amorphous Ge20Ga25Si10Se45 by ML-hybrid DFT (HSE06) (remark: a learned potential made the glass) → predicted E_gap (excl. tail states) 2.07 eV